# Machine-learning estimates for known or invented materials (not calculations)

With ML-r²SCAN+U, we obtain for Mn2Co2O7F (space group P3_121, #152) an E_f of -1.52 eV/atom. With ML-r²SCAN with hybrid band edges, we obtain for a film of a-Si0.8Nb0.2O2.1 on GaN (remark: a learned potential made the glass; this method failed a lab check) a conduction band offset (insulator minus the semiconductor) of 2.30 eV. With ML-DFT (r2SCAN), we obtain for strontium gallium fluoride (SrGaF5) (space group I4/m, #87) (remark: without LO-TO splitting) a maximum zone-center phonon frequency (no LO-TO splitting) of 583 cm-1. With ML-DFT (r2SCAN), we obtain for the Ti-Rh-Cu compound Ti4Rh5Cu (space group P4/mmm, #123) a room-temperature resistivity of 36.6 micro-ohm cm. With ML-DFT (r2SCAN), we obtain for the La-Cu-Fe compound LaCu2Fe5 (space group Immm, #71) a Drude plasma energy ħΩ_p of 3.99 eV. With ML-DFT (r2SCAN), we obtain for the interface between crystalline Sc3Zr and a-Al2O3, with 2 interfacial O atoms per nm² (remark: a learned potential made the glass) a rigid work of separation of 4.16 J/m2. With ML-r²SCAN with HSE06 band edges, we obtain for the P vacancy in Sr3Ge2P4 (space group P2_1/c, #14) (remark: further charges may be stable) a (+1/0) thermodynamic transition level above the valence band edge of 1.45 eV. Calculations on CsRbMgO2 (space group Pna21) with ML-DFT (r2SCAN) yield an effective mass of a hole (m*_h) of 6.6 m0. Calculations on a neutral Ni vacancy in VNi2Rh (space group Pmmn) (Ni-rich) with ML-DFT (r2SCAN) yield an E_f of 1.84 eV. With ML-DFT (r2SCAN), we obtain for the interface between largely disordered Zr3Rh and a-HfO2 (remark: a learned potential made the glass; this method failed a lab check) an effective work function of 3.55 eV. Calculations on amorphous As28Ge9S63 with an ML model of a learned potential yield a density of 2.78 g/cm^3. Calculations on ScCu2Ga on α-Ga2O3(0001) with ML-r²SCAN with HSE06 band edges (remark: this method failed a lab check) yield a Schottky barrier Φ_n of 0.04 eV. Calculations on niobium gallium arsenide (Nb5GaAs2) (space group I4/mcm, #140) with ML-DFT (r2SCAN) yield a room-temperature resistivity of 40.6 micro-ohm cm. With ML-r²SCAN with HSE06 band edges, we obtain for Sr on La's site in LaSeF (space group P63/mmc) (in the growth that favours it most) (remark: further charges may be stable) a formation energy with the Fermi level at midgap of 0.47 eV. With ML-r²SCAN+rVV10, we obtain for amorphous Hf22.3Zr7.2Nb3.3O67.2 (remark: a learned potential made the glass) a density of 8.12 g/cm^3. Calculations on interstitial Sn (Sn_i) diffusion in tin sulfide (SnS) (space group Pnma, #62) (ion charge: 2, path: the easiest) with ML-HSE06 on a learned potential's paths yield a migration barrier E_m of 0.24 eV. With ML-r²SCAN+rVV10, we obtain for MnGeBr4 (space group P-3) an effective mass of a hole (m*_h) of 2.18 m0. With ML-hybrid DFT (HSE06), we obtain for sodium yttrium indium sulfide (NaY2InS4) (space group P6_3/m, #176) a predicted energy band gap of 1.85 eV. With ML-DFT (r2SCAN), we obtain for the (10-10) facet of Y-Ta compound YTa5 (space group P6/mmm, #191) an E_ad of O using r²SCAN of -3.54 eV. Calculations on crystalline Ir3TlC4 on amorphous ZrO2 with ML-DFT (r2SCAN) (remark: a learned potential made the glass) yield a rigid work of separation of 1.49 J/m2. With ML-DFT (r2SCAN), we obtain for the dilute limit of Si doping in Mo a heat of solution ΔH_sol from the pure element of -0.54 eV. Calculations on palladium selenide (Pd2Se3) (space group R-3m, #166) with ML-r²SCAN+rVV10 yield an E_f of -0.30 eV/atom. Calculations on W on Al's site in KAlW2O8 (space group P-3m1) with ML-DD-RSH-CAM (remark: further charges may be stable) yield a (0/−1) thermodynamic transition level above the valence band edge of 7.02 eV. With ML-HSE06 + spin-orbit coupling, we obtain for Si0.46875Ge0.53125/Si0.125Ge0.875 on Si(001) (remark: this method failed a lab check) a conduction band lineup (second layer measured from the first layer) of 0.15 eV.